These calculated values have been blurred a little, so none is exact

Within approximate HSE06, a Sr atom occupying a Zr site next to substitutional Sr on the Zr sublattice in monoclinic ZrO2 is found to have a binding energy when E_F lies at the conduction band's bottom of -1.06 eV.
Within approximate HSE06, Y at a site normally held by Hf next to one Ti atom in place of a host Hf atom in Hf0.5Zr0.5O2 in hafnia's polar orthorhombic form, with Hf and Zr in alternate (001) planes is found to have a binding energy in the neutral charge state of -0.02 eV.
Within approximate HSE06, a complex of an indium atom occupying a hafnium site and niobium substituting for hafnium in m-HfO2 is found to have a binding energy (positive if they attract) (In_Hf(-1) + Nb_Hf(0) → In_Hf–Nb_Hf(-1)) of 0.11 eV.
A single Al vacancy and F occupying one O site on neighbouring sites in θ-Al2O3 in C2/m was studied in approximate HSE06, where its binding energy (positive if they attract) (F_O(+1) + v_Al(-1) → F_O–v_Al(0)) equals 1.43 eV.